Estimated by a model fitted to DFT

{"compound": "β-Ga₂O₃", "space_group": "C2/m", "system": "vanadium in an interstitial position neighboring a missing oxygen atom", "method": "ML-HSE06", "pair binding energy for v_O⁰ + vanadiumᵢ⁰ -> (v_O–vanadiumᵢ)⁰ (energy cost of separating the pair) [eV]": 0.69}
{"compound": "wurtzite GaN", "system": "Ge on Ga's site next to Hf on Ga's site", "method": "ML-predicted HSE06", "binding energy evaluated at the valence band's top [eV]": -0.44}
{"compound": "α-Al2O3", "system": "substitutional C on the O sublattice diffusing with a O vacancy, q = +2", "method": "ML-estimated r2SCAN", "migration barrier [eV]": 2.64}
{"compound": "3C-SiC", "system": "substitutional O on the C site in the first coordination shell of one Be atom in place of a host Si atom", "method": "estimated HSE06", "remark": "shallow levels aren't counted", "position of the +1/0 level above the VBM [eV]": 0.04}
{"compound": "diamond", "system": "Be interstitial paired with a Ni interstitial", "method": "ML-predicted HSE06", "E_B (neutral) [eV]": 1.5}
{"compound": "bixbyite Sc2O3", "system": "Zr at a site normally held by Sc and the H interstitial on neighbouring sites", "method": "surrogate HSE06", "remark": "shallow levels aren't counted", "(+2/0) level measured from the valence band maximum [eV]": 3.4}
{"compound": "bixbyite In2O3", "space_group": "Ia-3", "system": "nearest-neighbor pair of Lu on the In site and Ca replacing an In atom", "method": "surrogate HSE06", "neutral-state association energy [eV]": 0.11}
{"compound": "crystalline InGaZnO4, with Ga and Zn ordered in rows", "system": "F interstitial directly beside one Be atom in place of a host Ga atom", "method": "ML-predicted HSE06", "defect-pair binding energy for Be_Ga(0) + F_i(0) → Be_Ga–F_i(0) [eV]": 1.14}
{"compound": "tetragonal ZrO2", "system": "interstitially diffusing C, q = +2", "method": "ML-predicted r2SCAN", "energy barrier for diffusion (excluding formation) [eV]": 1.17}
{"compound": "B4 ZnO", "system": "nearest-neighbor pair of an extra, interstitial Cr atom and substitutional Cl on the O sublattice", "method": "ML-predicted HSE06", "binding energy of the neutral pair [eV]": -0.08}
{"compound": "monoclinic HfO2", "system": "extra, interstitial oxygen atom beside indium substituting for hafnium", "method": "ML-estimated HSE06", "remark": "shallow levels aren't counted", "(0/-1) level measured from the valence band maximum [eV]": 1.29}
{"compound": "Ge", "system": "Cr(i) [0], diamond-cubic", "method": "ML-estimated r2SCAN", "migration enthalpy [eV]": 0.6}
{"compound": "bulk 2H-MoS2", "system": "Cu on Mo's site next to Nb on Mo's site", "method": "ML-predicted HSE06", "remark": "shallow levels aren't counted", "transition level above valence band (-2/-3) [eV]": 1.18}
{"compound": "AlN", "system": "interstitial Cd atoms carrying total charge 0, wurtzite", "method": "ML-r2SCAN", "diffusion barrier [eV]": 0.52}
{"compound": "zinc-blende InP", "system": "Te_P–V_P complex [+2]", "method": "ML-estimated r2SCAN", "migration barrier [eV]": 2.56}
{"compound": "bromellite (BeO)", "system": "I atom occupying an O site next to substitutional Si on the Be sublattice", "method": "estimated HSE06", "binding energy (attraction positive) for I_O(-1) + Si_Be(-2) → I_O–Si_Be(-3) [eV]": 2.58}